All values below are estimates from a machine-learned model of what the named method would give, not calculations or measurements. Some random noise has been added.

For the indium(101)/ruthenium monosilicide (110) (caesium chloride structure) stack with carbon at a dose of 3.7e14 cm^-2 between the layers (remark: this method has passed no lab check, and failed one on pairs that react), the ML-predicted r²SCAN+rVV10 relaxed work of separation (impurity left on the energetically preferred surface) is 1.6 J m-2.
According to ML-predicted r²SCAN, the relaxed film-substrate work of separation for a film of rhodium(001) on hafnium oxide (001) (tetragonal zirconia structure) with an amount of magnesium equivalent to 0.56 ML at the interface (remark: not checked against measurements) equals 1.09 J m-2.
Q: What is the ML-predicted r²SCAN+rVV10 impurity-modified work of separation for tungsten(110)/magnesium oxide (110) (rock salt structure) with fluorine at 0.91 monolayer coverage between film and substrate (remark: this method failed a lab check: a work of adhesion's change between two substrates)? A: 1.4 J m-2.
Density functional theory with ML-predicted r²SCAN puts the relaxed work of separation for an overlayer of copper(111) on yttrium oxide (110) (bixbyite structure) with an amount of magnesium equivalent to 0.64 ML at the buried interface (remark: not checked against measurements) at about 1.07 J m-2.
When an overlayer of niobium(110) on hafnium monosilicide (210) (FeB structure) with 13.2 atoms of nitrogen per square nanometre at the buried interface (remark: this method has passed no lab check, and failed one on pairs that react) is treated with ML-predicted r²SCAN+rVV10, the relaxed work of separation (cost per unit area of detaching the film, with the impurity on the more favourable face) is 2.0 J m-2.
At the ML-predicted r²SCAN level, the separation energy per unit area (after relaxation, impurity kept on the side that minimizes the energy) for the interface between copper(001) and TiSi-terminated pentatitanium trisilicide (0001) (Mn5Si3 structure) containing 10.5 atoms/nm² of silicon (remark: not checked against measurements) is 2.1 J m-2.
